Surrogate-model predictions

## cubic LaNi$_{2}$(111)/cubic CdSe(111)A interface
ML-r²SCAN+rVV10 results
remark: this method failed a lab check: work of separation
ideal work of separation (W$_{sep}$): 1.84 J m⁻²

## face-centered cubic Al(110)/orthorhombic Hf$_{3}$AlN(010) interface
ML-r²SCAN+rVV10 results
ideal work of separation (W$_{sep}$): 3.41 J m⁻²

## body-centered cubic V(110)/orthorhombic InI(010) interface
ML-r²SCAN+rVV10 results
remark: this method failed a lab check: work of separation
ideal work of separation (W$_{sep}$): 1.38 J m⁻²

## GaSe(0001) (P6$_{3}$/mmc)/cubic Si(100) interface
ML-r²SCAN+rVV10 results
ideal work of separation (W$_{sep}$): 0.34 J m⁻²

## tetragonal CoSn$_{2}$(101)/rutile-type RuO$_{2}$(110) interface
ML-r²SCAN+rVV10 results
ideal work of separation (W$_{sep}$): 1.65 J m⁻²

## GdFeO3-type SrRuO$_{3}$(100)/orthorhombic Sb$_{2}$Se$_{3}$(100) interface
ML-r²SCAN+rVV10 results
remark: this method failed a lab check: work of separation
ideal work of separation (W$_{sep}$): 0.92 J m⁻²

## B2 TmTl(100)/hexagonal BaAg$_{5}$(11-21) interface
ML-r²SCAN+rVV10 results
ideal work of separation (W$_{sep}$): 2.11 J m⁻²

## face-centered cubic Au(110)/SiO$_{2}$(100) (P4$_{1}$2$_{1}$2) interface
ML-r²SCAN+rVV10 results
remark: this method failed a lab check: work of separation
ideal work of separation (W$_{sep}$): 1.7 J m⁻²

## orthorhombic ScSi(111)/cubic YZn(100) interface
ML-r²SCAN+rVV10 results
ideal work of separation (W$_{sep}$): 2.24 J m⁻²

## cubic TaN(100)/hexagonal InN(10-10) interface
ML-r²SCAN+rVV10 results
remark: this method failed a lab check: work of separation
ideal work of separation (W$_{sep}$): 2.3 J m⁻²

## hexagonal V$_{2}$AlC(10-10)/cubic antiperovskite Sr$_{3}$BiN(110) interface
ML-r²SCAN+rVV10 results
remark: this method failed a lab check: work of separation
ideal work of separation (W$_{sep}$): 1.02 J m⁻²

## cubic SrMg(110)/tetragonal MoO$_{2}$(001) interface
ML-r²SCAN+rVV10 results
ideal work of separation (W$_{sep}$): 1.93 J m⁻²

## tetragonal TiGa$_{3}$(101)/trigonal Sb$_{2}$Te(0001) interface
ML-r²SCAN+rVV10 results
ideal work of separation (W$_{sep}$): 1.06 J m⁻²

## 1T-PtTe$_{2}$(0001)/cubic Li$_{2}$S(110) interface
ML-r²SCAN+rVV10 results
remark: this method failed a lab check: work of separation
ideal work of separation (W$_{sep}$): 0.31 J m⁻²

## rhombohedral Bi(01-12)/cubic ZnSe(110) interface
ML-r²SCAN+rVV10 results
remark: this method failed a lab check: work of separation
ideal work of separation (W$_{sep}$): 0.28 J m⁻²

## cubic ScAl$_{3}$(111)/tetragonal Ba$_{2}$SnO$_{4}$(001) interface
ML-r²SCAN+rVV10 results
remark: this method failed a lab check: work of separation
ideal work of separation (W$_{sep}$): 0.86 J m⁻²

## HfGeO$_{4}$(112)–Pt$_{3}$Sn(111) interface
ML-r²SCAN+rVV10 results
remark: this method failed a lab check: a work of adhesion's change between two substrates
separation work: 1.31 J m⁻²

## B2 SmRh(110)/orthorhombic RuSb$_{2}$(010) interface
ML-r²SCAN+rVV10 results
remark: this method failed a lab check: work of separation
ideal work of separation (W$_{sep}$): 2.1 J m⁻²

## Pm-3m RbAu(110) on R-3m Sr2NBr(10-14)
ML-r²SCAN+rVV10 results
ideal work of separation (W$_{sep}$): 0.49 J m⁻²

## H-phase Ti$_{2}$AlN(0001)/tetragonal Ba$_{2}$PbO$_{4}$(001) interface
ML-r²SCAN+rVV10 results
remark: this method failed a lab check: work of separation
ideal work of separation (W$_{sep}$): 4.37 J m⁻²

## tetragonal InGaAs$_{2}$(100) [zincblende (110)]/cubic GaAs(110) interface
ML-r²SCAN+rVV10 results
ideal work of separation (W$_{sep}$): 1.64 J m⁻²

## body-centered cubic Ta(110)/cubic Cs$_{2}$TeCl$_{6}$(111) interface
ML-r²SCAN+rVV10 results
remark: this method failed a lab check: work of separation
ideal work of separation (W$_{sep}$): 2.05 J m⁻²

## tetragonal Nb$_{5}$Se$_{4}$(100)/cubic antiperovskite Ca$_{3}$PN(100) interface
ML-r²SCAN+rVV10 results
remark: this method failed a lab check: work of separation
ideal work of separation (W$_{sep}$): 0.91 J m⁻²

## R-3 Mo3Te4(10-11) on P63/mmc Os(10-11)
ML-r²SCAN+rVV10 results
ideal work of separation (W$_{sep}$): 2.23 J m⁻²